Machine-learning estimates, not calculations

## ScAl3 (100) (Pm-3m)/CdZnTe2 (001) (P-4m2) [zincblende (100)] stack
surrogate r2SCAN+rVV10 results
remark: this method failed a lab check: work of separation
work of separation: 0.9 J/m²

## BaMoO3 (110) (Pm-3m)/CaF2 (110) (Fm-3m) stack
surrogate r2SCAN+rVV10 results
remark: this method failed a lab check: work of separation
work of separation: 1.22 J/m²

## Re (10-11) (P63/mmc)/SrCaGe (100) (Pnma) stack
surrogate r2SCAN+rVV10 results
remark: this method failed a lab check: work of separation
work of separation: 1.5 J/m²

## GaF3 (01-12) (R-3c)/ZnO2H2 (001) (P212121) stack
surrogate r2SCAN+rVV10 results
work of separation: 1.8 J/m²

## Nb5Se4 (100) (I4/m)/Co2MnSi (111) (Fm-3m) stack
surrogate r2SCAN+rVV10 results
work of separation: 1.91 J/m²

## NiAs (10-10) (P63/mmc)/Sn (100) (I41/amd) stack
surrogate r2SCAN+rVV10 results
work of separation: 1.32 J/m²

## CuZn (110) bonded to S-terminated Ti2SC (0001)
surrogate r2SCAN+rVV10 results
remark: this method has passed no lab check, and failed one on pairs that react
work of separation: 1.4 J/m²

## Cs2PtC2 (11-20) (P-3m1)/CaCrO4 (110) (I41/amd) stack
surrogate r2SCAN+rVV10 results
work of separation: 0.69 J/m²